Estimated by a model fitted to DFT

surrogate r²SCAN+rVV10 predicts that the Al (110)/GdScO3 (110) interface (remark: this method failed a lab check: work of separation) has a work of separation (WoS) of 1.5 J/m^2.
surrogate r²SCAN+rVV10 predicts that the Ni3Ge (110)/Pb (111) interface has a work of separation (WoS) of 2.8 J/m^2.